Estimated by a model fitted to DFT

monoclinic HfO2 (P21/c), B on Hf's site next to Na on Hf's site by ML-estimated HSE06 => pair binding energy for (B_{Hf}–Na_{Hf})′′′′ from B_{Hf}′ + Na_{Hf}′′′ (> 0 is attractive) 0.22 eV
β-CSi, complex of vanadium in an interstitial position and boron on the silicon site by estimated HSE06 (remark: shallow levels aren't counted) => (+2/+1) level relative to the valence band maximum 1.27 eV
cubic CaF2, manganese-rhenium pair (Mn_{i}–Re_{Ca}) by ML-estimated HSE06 (remark: shallow levels aren't counted) => (-1/-2) level relative to the valence band maximum 8.72 eV
hexagonal La2O3, scandium-calcium pair (Sc_{La}–Ca_{La}) by surrogate HSE06 => pair binding energy for neutral pair from neutral constituents (> 0 is attractive) 0.3 eV
zinc blende GaP (F-43m), silicon-beryllium pair (Si_{Ga}–Be_{Ga}) by estimated HSE06 => pair binding energy for (Be_{Ga}–Si_{Ga})× from Be_{Ga}′ + Si_{Ga}• (> 0 is attractive) 0.34 eV
beta-Ga2O3 (C2/m), chlorine-germanium pair (Cl_{i}–Ge_{Ga}) by ML-predicted HSE06 => pair binding energy for (Ge_{Ga}–Cl_{i})× from Ge_{Ga}• + Cl_{i}′ (> 0 is attractive) 0.57 eV
c-In2O3, fluorine-beryllium pair (F_{i}–Be_{In}) by surrogate HSE06 => pair binding energy for (Be_{In}–F_{i})′ from Be_{In}× + F_{i}′ (> 0 is attractive) 0.58 eV
wurtzite ZnO (P63mc), As on Zn's site next to Sn on Zn's site by estimated HSE06 => pair binding energy for (As_{Zn}–Sn_{Zn})••• from As_{Zn}• + Sn_{Zn}•• (> 0 is attractive) -0.61 eV
ZnSe (F-43m), Sn migration by the vacancy mechanism, zinc-blende, on Zn's site, paired with a vacancy of Zn, charge 0 by ML-estimated HSE06 => migration barrier 1.68 eV
quartz (O2Si) (P3_221), oxygen-strontium pair (O_{i}–Sr_{Si}) by ML-HSE06 (remark: shallow levels aren't counted) => (0/-1) level relative to the valence band maximum 2.73 eV
ZB InP, oxygen-sodium pair (O_{P}–Na_{In}) by ML-HSE06 => pair binding energy for neutral pair from neutral constituents (> 0 is attractive) 2.42 eV
zinc blende SZn, strontium-silicon pair (Sr_{Zn}–Si_{Zn}) by surrogate HSE06 => pair binding energy for E_F at the VBM (> 0 is attractive) 0.26 eV